Estimates for ideal, clean interfaces

1. Co2FeAl(100)/BaZnF4(010) interface: ML-r²SCAN+rVV10 (remark: this method failed a lab check: work of separation) work per unit area to separate the interface into two free surfaces 0.87 J/m2
2. AgBr(100)/IrP3(100) interface: ML-r²SCAN+rVV10 work per unit area to separate the interface into two free surfaces 0.78 J/m2
3. WB(112)/bcc W(100) interface: ML-r²SCAN+rVV10 work per unit area to separate the interface into two free surfaces 6.11 J/m2
4. Pm-3m Sc3InN(100) on Cmcm TiSi2(010): ML-r²SCAN+rVV10 work per unit area to separate the interface into two free surfaces 2.81 J/m2
5. Fm-3m Co2MnGa(110) on Pnma MoGe2(001): ML-r²SCAN+rVV10 work per unit area to separate the interface into two free surfaces 3.55 J/m2
6. Ni2In3(01-11)/Ca4Sb2O(001) interface: ML-r²SCAN+rVV10 (remark: this method failed a lab check: work of separation) work per unit area to separate the interface into two free surfaces 0.97 J/m2
7. Ga(111)/LaGa2(0001) interface: ML-r²SCAN+rVV10 work per unit area to separate the interface into two free surfaces 2.62 J/m2
8. Cu2CdSiTe4(001)/RbF(100) interface: ML-r²SCAN+rVV10 work per unit area to separate the interface into two free surfaces 0.22 J/m2
9. P4/mmm SrNb4O6(001) on P4mm BaTiO3(110): ML-r²SCAN+rVV10 (remark: this method failed a lab check: work of separation) work per unit area to separate the interface into two free surfaces 1.29 J/m2
10. ZrSi2(021)/rhombohedral GeTe(11-20) interface: ML-r²SCAN+rVV10 (remark: this method failed a lab check: work of separation) work per unit area to separate the interface into two free surfaces 1 J/m2
11. PdGe(111)/CoAl(100) interface: ML-r²SCAN+rVV10 work per unit area to separate the interface into two free surfaces 4.78 J/m2
12. NaO(10-10)/KPrO2(10-14) interface: ML-r²SCAN+rVV10 work per unit area to separate the interface into two free surfaces 0.87 J/m2
13. Ba2CaWO6(110)/ScPO4(110) interface: ML-r²SCAN+rVV10 work per unit area to separate the interface into two free surfaces 1.03 J/m2
14. KN3(112)/AgGaSe2(110) interface: ML-r²SCAN+rVV10 work per unit area to separate the interface into two free surfaces 0.31 J/m2
15. Ta(110) coating on NiSi(210): ML-r²SCAN+rVV10 (remark: this method has passed no lab check, and failed one on pairs that react) reversible work per unit area to separate the interface into two free surfaces 4.24 J/m2
16. TiPtGe(110)/InAs(100) interface: ML-r²SCAN+rVV10 work per unit area to separate the interface into two free surfaces 2.34 J/m2